# ML estimates (not first-principles results)

Calculations on a neutral vacancy in Y (yttrium) in #194 (Y-rich limit) with ML-DFT-r2SCAN yield a defect formation energy of 2.0 eV. With ML-DFT-r2SCAN, we obtain for the neutral Ag vacancy in Ag3 In1 O8 V2 in #12 (Ag-rich limit) a defect formation energy of 1.0 eV. With ML-r²SCAN+rVV10, we obtain for the neutral S vacancy in Ba4 S1 Sb2 in #122 (S-rich limit) a defect formation energy of 5.0 eV. Calculations on the neutral Te vacancy in Bi1 Se8 Te1 Zn9 in #123 (Te-rich limit) with ML-DFT-r2SCAN yield a defect formation energy of 1.3 eV.